BiAuIr2S6 (P21/m), Au vacancy | ML-DD-RSH-CAM (remark: further charges may be stable) | charge-state transition level (0/-1) referenced to the VBM 0.01 eV
GaP(110) contacted by TiCu$_{2}$Al | ML-r2SCAN | areal energy density of the interface 0.85 J/m2
CaSiO$_{3}$ (calcium metasilicate) (No. 14), hydrogen in an interstitial position | an ML model of the study of a defect (r²SCAN, against HSE06's band edges) (remark: further charges may be stable) | defect formation energy (DFE) with E$_{F}$ at the center of the band gap, under defect-favoring growth conditions 1.08 eV
SnTi3Pt4 (P3m1) | ML-r2SCAN | shear modulus of elasticity 52 GPa
amorphous Fe61Nb18Si21 | ML-r2SCAN (remark: a learned potential made the glass) | mass density 7.26 g cm⁻³
SrMoO$_{4}$(112)–CuZn(110) interface | ML-r²SCAN+rVV10 with HSE06 band edges | Φ$_{Bn}$ 1.05 eV
Y$_{6}$HfZrBiAs$_{3}$ (No. 12) | ML-HSE06 | predicted band-gap energy 0.00 eV
K2Zr3OF12 (R-3m) | ML-r2SCAN | static dielectric constant ε$_{0}$ 10.1